Ba2SrZr2O7 [I4/mmm]
functional: ML-r²SCAN
elastic constant C44: 55.2 GPa

BaGa4Ni2O9 [R-3]
functional: ML-r²SCAN
elastic constant C44: 56.1 GPa

Ca2Zn3SiAl4 [P6/mmm]
functional: ML-r²SCAN
elastic constant C44: 39.2 GPa

Sc4V2Ge7N [I4/mmm]
functional: ML-r²SCAN
elastic constant C44: 70.2 GPa

C12H13FO2 [C2]
functional: ML-r2SCAN+rVV10
elastic constant C44: 5.5 GPa

Sc4TiVSe4S4 [P-4m2]
functional: ML-r²SCAN
elastic constant C44: 45.6 GPa

Ca5(PO4)3Cl [P63/m]
functional: ML-r²SCAN
elastic constant C44: 46.0 GPa

Ce12Zn5Ga36AgPd3Au4 [R3m]
functional: ML-r²SCAN
elastic constant C44: 49.3 GPa

TaRu3Ga2 [P4/mmm]
functional: ML-r²SCAN
elastic constant C44: 106.9 GPa

LaCu2Sb4 [I4/mmm]
functional: ML-r²SCAN
elastic constant C44: 24.2 GPa

Nb2Cu2GeP [P4mm]
functional: ML-r²SCAN
elastic constant C44: 89.1 GPa

Ti2MnIr3GaGe2 [Cm]
functional: ML-r²SCAN
elastic constant C44: 84.2 GPa

Ca9Y3Te6P2S4 [I-4]
functional: ML-r²SCAN
elastic constant C44: 29.3 GPa

BaMg2Ag2Si2 [R-3m]
functional: ML-r²SCAN
elastic constant C44: 30.4 GPa

Cd2Mn(OH)6 [P21/c]
functional: ML-r2SCAN+U
elastic constant C44: 28.2 GPa

Ag3CrTe2Se2 [Cmm2]
functional: ML-r²SCAN
elastic constant C44: 5.8 GPa